Surrogate-model predictions for real and hypothetical materials:

| Formula | Symmetry | Method | Remark | Result |
|---|---|---|---|---|
| amorphous SiO2/HfO2 with an oxide layer of 50% Dy and 50% Ca | - | ML-DFT-r2SCAN | a learned potential made the glass; this method failed a lab check; the HfO2 is largely crystalline | ΔV$_{th}$ -0.668 V |
| amorphous Sb67Al21Sc12 oxynitride with 38% N | - | an ML model of a learned potential | - | mass density (ρ) 4.86 g/cm^3 |
| sodium tin uranium nitride (Na$_2$SnUN$_4$) | P2/m, No. 10 | ML-DFT-r2SCAN | - | hole effective mass 1.34 m₀ |
| Fr$_3$(TeO$_3$)I | P3, No. 143 | ML-DFT-r2SCAN | - | static relative permittivity 6.8 |